Surrogate-model predictions

ML-predicted r2SCAN+rVV10 run on cubic ScSe (100)/A15 Nb3Te (100) interface finished: interface separation energy = 1.94 J/m^2
ML-predicted r2SCAN+rVV10 run on WC-type MoP (10-10)/hexagonal Hf (10-10) interface finished: interface separation energy = 4.39 J/m^2